Rough figures, taken from calculations and perturbed at random.

With the approximate HSE06 with spin–orbit coupling functional, the hole barrier from the first layer into the second layer for the interface of InP with AlAs₀.₄₃₇₅Sb₀.₅₆₂₅, pseudomorphic on InP(001) works out to -0.73 eV.
With the approximate HSE06 with spin–orbit coupling functional, the hole barrier from the first layer into the second layer for the interface of In₀.₁₈₇₅Ga₀.₈₁₂₅N with In₀.₂₅Al₀.₅Ga₀.₂₅N, pseudomorphic on In₀.₁₈₇₅Ga₀.₈₁₂₅N(0001) (remark: this method failed a lab check: barrier for holes) works out to 0.31 eV.
The approximate HSE06 with spin–orbit coupling data give the hole barrier from the first layer into the second layer for CdTe/Hg0.4375Cd0.5625S0.375Te0.625 on CdTe(001) as about -0.1 eV.
Approximate dielectric-dependent hybrid with spin–orbit coupling | the interface of PbSnO₃ with PbSn₀.₅Ti₀.₅O₃, pseudomorphic on PbSn₀.₅Ti₀.₅O₃(001) | hole barrier from the first layer into the second layer | -0.33 eV
The hole barrier from the first layer into the second layer obtained with approximate HSE06 with spin–orbit coupling for GaAs0.3125Sb0.6875/AlAs0.5625Sb0.4375 on AlAs0.5625Sb0.4375(001) is about 0.53 eV.
